compound & symmetry & method & Δn at 589 nm \\
\hline
Fe$_3$B$_2$Sb$_{15}$O$_{30}$ & Cmmm, orthorhombic & ML-r²SCAN+U shifted to the HSE06 gap & 0.112 \\
GdZnAl$_{11}$O$_{19}$ & P6$_3$mc, hexagonal & ML-r²SCAN shifted to the HSE06 gap & 0.0074 \\
Sr$_4$InOsO$_8$ & Cmmm, orthorhombic & ML-r²SCAN shifted to the HSE06 gap & 0.070 \\
Ba$_2$(SO$_4$)$_2$·H$_2$O & P3$_1$21, trigonal & ML-r²SCAN shifted to the HSE06 gap & 0.0138 \\
RbSbH$_2$Cl$_8$ & P$\bar{1}$, triclinic & ML-r²SCAN+rVV10 shifted to the HSE06 gap & 0.067 \\
C$_3$HO$_6$Tm & Pnma, orthorhombic & ML-r²SCAN+rVV10 shifted to the HSE06 gap & 0.164 \\
C$_6$H$_{13}$Cl$_2$BiO$_2$SnTe & P$\bar{1}$, triclinic & ML-r²SCAN+rVV10 shifted to the HSE06 gap & 0.147 \\
Sr2SeBr2 & R-3m & ML-r²SCAN+rVV10 shifted to the HSE06 gap & 0.032 \\
TbYTl2S4 & Cmcm & ML-r²SCAN+rVV10 shifted to the HSE06 gap & 0.076 \\
AlFeWO$_6$ & P6$_3$/m, hexagonal & ML-r²SCAN+U shifted to the HSE06 gap & 0.072 \\
LaP$_5$ (lanthanum pentaphosphide) & P2$_1$/m, monoclinic & ML-r²SCAN shifted to the HSE06 gap & 0.35 \\
Ag2P8Se3Cl2 & C2221 & ML-r²SCAN+rVV10 shifted to the HSE06 gap & 0.226 \\